Surrogate-model predictions

| crystal | symmetry | case | method | result |
|---|---|---|---|---|
| AlAs | F-43m | S_i^+2, zinc-blende | ML-predicted r2SCAN | migration energy 1.3 eV |
| Y2O3 | Ia-3 | arsenic migration by the vacancy mechanism, bixbyite, on Y's site, paired with a vacancy of Y, charge -3 | ML-estimated r2SCAN | long-range migration barrier 2.46 eV |
| CdTe | - | Br interstitial [+1], zinc-blende | ML-estimated r2SCAN | kinetic barrier to long-range diffusion 0.6 eV |
| SnO2 | P42/mnm | I(i) [+1], rutile | ML-estimated HSE06 | migration barrier 0.63 eV |